Surrogate-model predictions for real and hypothetical materials:

[ML-r2SCAN, quasi-harmonic to first order] KAu2Sn2 [#139]: mean linear thermal expansion at 300 K by r2SCAN = 20.6 10⁻⁶/K